According to ML-r2SCAN meta-GGA, crystalline NbZrN2 on amorphous HfSiO4 (remark: a learned potential made the glass) has a work of adhesion W_ad for rigid separation of 1.03 J m⁻².
According to ML-r2SCAN meta-GGA, Ga3Cu deposited on Al2O3 (remark: a learned potential made the glass) has a work of adhesion W_ad for rigid separation of 0.65 J m⁻².
At the ML-r2SCAN meta-GGA level, TaSc on amorphous Al2O3 (remark: a learned potential made the glass) shows a work of adhesion W_ad for rigid separation of 4.06 J m⁻².
According to ML-r2SCAN meta-GGA, crystalline NbIr deposited on HfO2, with 7 O/nm² at the interface (remark: a learned potential made the glass) has a work of adhesion W_ad for rigid separation of 3.63 J m⁻².
At the ML-r2SCAN meta-GGA level, crystalline Ca3VN4 deposited on SiO2 (remark: a learned potential made the glass) shows a work of adhesion W_ad for rigid separation of 2.26 J m⁻².
According to ML-r2SCAN meta-GGA, crystalline V3NbN4 deposited on ZrO2, with 7 O/nm² at the interface (remark: a learned potential made the glass) has a work of adhesion W_ad for rigid separation of 3.88 J m⁻².
According to ML-r2SCAN meta-GGA, Ag3Sr on amorphous SiO2 (remark: a learned potential made the glass) has a work of adhesion W_ad for rigid separation of 1.59 J m⁻².
According to ML-r2SCAN meta-GGA, Ga3Be on amorphous SiO2 (remark: a learned potential made the glass) has a work of adhesion W_ad for rigid separation of 0.40 J m⁻².
According to ML-r2SCAN meta-GGA, Pt3W on amorphous Al2O3 (remark: a learned potential made the glass) has a work of adhesion W_ad for rigid separation of 1.47 J m⁻².
At the ML-r2SCAN meta-GGA level, Ga3Hf deposited on ZrO2 (remark: a learned potential made the glass) shows a work of adhesion W_ad for rigid separation of 1.28 J m⁻².
According to ML-r2SCAN meta-GGA, Zr3Mo deposited on Al2O3, with 4.5 O/nm² at the interface (remark: a learned potential made the glass) has a work of adhesion W_ad for rigid separation of 2.88 J m⁻².
At the ML-r2SCAN meta-GGA level, NbV on amorphous HfO2 (remark: a learned potential made the glass) shows a work of adhesion W_ad for rigid separation of 3.33 J m⁻².
At the ML-r2SCAN meta-GGA level, Mg3Ga deposited on HfSiO4 (remark: a learned potential made the glass) shows a work of adhesion W_ad for rigid separation of 1.35 J m⁻².
According to ML-r2SCAN meta-GGA, LuTi deposited on Al2O3, with 7 O/nm² at the interface (remark: a learned potential made the glass) has a work of adhesion W_ad for rigid separation of 2.98 J m⁻².
At the ML-r2SCAN meta-GGA level, crystalline Re3Ti deposited on ZrO2, with 2 O/nm² at the interface (remark: a learned potential made the glass) shows a work of adhesion W_ad for rigid separation of 3.46 J m⁻².
According to ML-r2SCAN meta-GGA, TcV deposited on ZrO2 (remark: a learned potential made the glass) has a work of adhesion W_ad for rigid separation of 3.14 J m⁻².